Properties predicted by machine learning (not first-principles results):

amorphous Si₀.₆₈B₀.₁₈Ti₀.₁₄Ox / ML-r2SCAN+rVV10 (remark: a learned potential made the glass) / density: 2.29 g/cm³
Ag₂Zn₂SiO₅ (Cm, no. 8) / ML-r2SCANh / formation energy: -1.60 eV/atom
cadmium metavanadate (CdV₂O₆) (C2/m, no. 12), Mn-for-vanadium substitution / ML-r2SCAN with HSE06 band edges (remark: further charges may be stable) / transition level above valence band (+1/0): 1.18 eV
SmGa6Mo2Ir12 (Immm) / ML-GGA-PBEsol / bulk modulus: 253 GPa
cubic TiN(100)/cubic antiperovskite Ca₃PN(110) stack / ML-r2SCAN+rVV10 with HSE06 band edges (remark: this method failed a lab check) / electron barrier: 1.32 eV
amorphous Co–Ti–Si (80 at.% Co, 9 at.% Ti and 11 at.% Si) / ML-r²SCAN (remark: a learned potential made the glass) / formation energy: -0.07 eV/atom
Ba3SrTa2O9 (P63/m) / ML-r²SCAN / static dielectric constant: 19.8
(110) ZnGeAsP surface (Cc, no. 9) / an ML model of the study of adsorption in HSE06 (starting from r2SCAN's structures) / adsorption energy of F by HSE06: -0.37 eV
Li₃Gd₃H₂O₇ (C2, no. 5) / ML-HSE / electronic permittivity: 3.42
BaCa2(SiO3)2F2 (Cmcm), O on F's site / ML-HSE (remark: further charges may be stable) / transition level above valence band (+1/0): 0.28 eV
amorphous As–Se–S (15 at.% As, 70 at.% Se and 15 at.% S) / ML-r2SCAN+rVV10 (remark: a learned potential made the glass) / Young's modulus: 11.9 GPa
Hf(0001) coating on sinoite-type Si₂N₂O(110) / ML-r2SCAN+rVV10 with HSE06 band edges / electron barrier: 3.35 eV
Cs7KH8O8 (Cmc21) / ML-r2SCAN+rVV10 / bulk modulus: 22.3 GPa
Ti5IrRu4Pb4Au4 (P1), (101) surface / ML-r²SCAN / work function: 4.22 eV
CoGaIrO4 (P4122) / ML-r2SCAN+U / formation energy: -1.39 eV/atom
SiO₂/HfO₂ (amorphous, dipole layer: Tm oxide) / ML-r²SCAN (remark: a learned potential made the glass; this method failed a lab check; the HfO2 is largely crystalline) / threshold shift: -0.244 V
SrLa₂W₂O₁₀ (P2₁/c, no. 14) / ML-r²SCAN / static dielectric constant: 22.1
Al₀.₈₁₂₅Ga₀.₁₈₇₅As/GaAs₀.₆₂₅P₀.₃₇₅, strained to GaAs (001) / ML-HSE06 with spin–orbit coupling (remark: this method failed a lab check) / electron barrier from the first layer into the second: 0.02 eV
AlAs0.1875P0.3125Sb0.5/ZnS0.125Se0.875 on InAs0.125P0.875(001) / ML-HSE06 with spin–orbit coupling (remark: this method failed a lab check) / electron barrier from the first layer into the second: -0.29 eV
Ta2Ag6Ge4Te5Se7 (P-1) / ML-r2SCAN and r2SCAN+rVV10 / electronic permittivity: 11.7
Ca4AuSb3 (P-31m) / ML-r2SCANh / electronic permittivity: 11.7
beta-manganese tetraborate, migration of the O vacancy, ion charge: -2, path: the easiest / ML-HSE06 on a learned potential's paths / migration barrier: 1.36 eV
amorphous W₀.₄₁Al₀.₃₇Zr₀.₂₂Ox / ML-r2SCAN with HSE06's shift (remark: a learned potential made the glass; this method failed a lab check) / estimated Tauc gap: 4.28 eV
MnCo₂₀Al₂B₇ (R3m, no. 160) / ML-r2SCAN, quasi-harmonic to first order / mean linear thermal expansion at 300 K by r2SCAN: 11.1 10⁻⁶/K
a-SiO₂/a-HfO₂ interface with Sc–Zr oxide interlayer (cation ratio 50:50, total cation dose 10.9×10¹⁴ cm⁻²) / ML-r²SCAN (remark: a learned potential made the glass; this method failed a lab check; the HfO2 is largely crystalline) / threshold shift: -0.088 V
AgGaGeSe4 (I-4) / ML-r²SCAN / estimated band gap: 1.64 eV
Cu(111)/WSi₂N₄ monolayer contact / ML-r2SCAN+rVV10 with HSE06 band edges (remark: this method failed a lab check) / electron barrier: 1.23 eV
B8H12HgN10O2 (Cc) / ML-r2SCAN+rVV10 / electron effective mass: 1.38 m_e
gadolinium titanium niobate (GdTiNbO₆) (P312, no. 149) / ML-r2SCAN+U / estimated band gap: 3.74 eV
amorphous Sb24Ge9Te67 / ML-r2SCAN+rVV10 (remark: a learned potential made the glass) / Young's modulus: 21.1 GPa
β-Al₁.₂₅In₀.₅Ga₀.₂₅O₃/β-Al₀.₇₅In₀.₂₅GaO₃, strained to β-Al₀.₅In₀.₅GaO₃ (010) / an ML model of a dielectric-dependent hybrid with spin–orbit coupling (remark: this method failed a lab check) / hole barrier from the first layer into the second: -0.20 eV
SiO₂/HfO₂ (amorphous, dipole layer: Na oxide) / ML-r²SCAN (remark: a learned potential made the glass; this method failed a lab check; the HfO2 is largely crystalline) / threshold shift: -1.634 V